Machine-learning estimates, not calculations

Compound & Theory & Work of separation W_sep [J/m²] \\
\hline
hexagonal ScB2(10-11)/L12 HfIr3(110) & estimated r²SCAN+rVV10 & 4.67 \\